These calculated values have been blurred a little, so none is exact

zinc-blende SiGe [#216], Ga_Si–Sb_Si pair, ordered mixed crystal by approximate hybrid DFT (HSE06) => pairing energy (Fermi energy at mid-gap, positive means attraction) 0.38 eV
wurtzite aluminum nitride, Li_Al–O_N pair by approximate hybrid DFT (HSE06) => pairing energy (neutral pair from neutral constituents, positive means attraction) 5.89 eV
zircon (ZrSiO4), N_O–Y_Zr pair by approximate hybrid DFT (HSE06) => pairing energy (N_O (q = 0) + Y_Zr (q = -1) ⇌ (N_O–Y_Zr) (q = -1), positive means attraction) -0.3 eV
bixbyite indium(III) oxide [#206], Mo_In–Sn_In pair by approximate hybrid DFT (HSE06) => pairing energy (Mo_In (q = +1) + Sn_In (q = +1) ⇌ (Mo_In–Sn_In) (q = +2), positive means attraction) -0.44 eV
HZO (HfZrO4) [#7], Ga_Hf–Sr_Hf pair, ordered mixed crystal by approximate hybrid DFT (HSE06) => pairing energy (Ga_Hf (q = -1) + Sr_Hf (q = -2) ⇌ (Ga_Hf–Sr_Hf) (q = -3), positive means attraction) 0.34 eV
α-gallium nitride, C_Ga–Li_Ga pair by approximate hybrid DFT (HSE06) => pairing energy (C_Ga (q = +1) + Li_Ga (q = -2) ⇌ (C_Ga–Li_Ga) (q = -1), positive means attraction) 1.62 eV
monoclinic HfO2 [P21/c], Lu on Hf's site next to N on O's site by approximate hybrid DFT (HSE06) (remark: the host may rearrange around Lu_Hf–N_O(+2); the host may rearrange around N_O(+3)) => pairing energy (Lu_Hf (q = -1) + N_O (q = +3) ⇌ (Lu_Hf–N_O) (q = +2), positive means attraction) 0.76 eV
baddeleyite (zirconium dioxide), Cl_O–Mg_Zr pair by approximate hybrid DFT (HSE06) => pairing energy (neutral pair from neutral constituents, positive means attraction) 4.94 eV
wurtzite zinc oxide [#186], Cu_Zn–Na_Zn pair by approximate hybrid DFT (HSE06) (remark: a level of Na_Zn may be missing) => pairing energy (Cu_Zn (q = +1) + Na_Zn (q = -1) ⇌ (Cu_Zn–Na_Zn) (q = 0), positive means attraction) 0.66 eV
2H-MoS2 [P63/mmc], Cl on S's site next to a vacancy of Mo by approximate hybrid DFT (HSE06) (remark: Cl_S–v_Mo(-3) may not be converged; v_Mo(-3) may not be converged) => pairing energy (Cl_S (q = 0) + V_Mo (q = -3) ⇌ (Cl_S–V_Mo) (q = -3), positive means attraction) 2.47 eV
rhombohedral LAO [#167], Hf_Al–Mg_Al pair by approximate hybrid DFT (HSE06) => pairing energy (Hf_Al (q = +1) + Mg_Al (q = +1) ⇌ (Hf_Al–Mg_Al) (q = +2), positive means attraction) 0.21 eV
IGZO (InGaZnO4) [#10], N_O–V_O pair, ordered mixed crystal by approximate hybrid DFT (HSE06) => pairing energy (N_O (q = -1) + V_O (q = +2) ⇌ (N_O–V_O) (q = +1), positive means attraction) 1.27 eV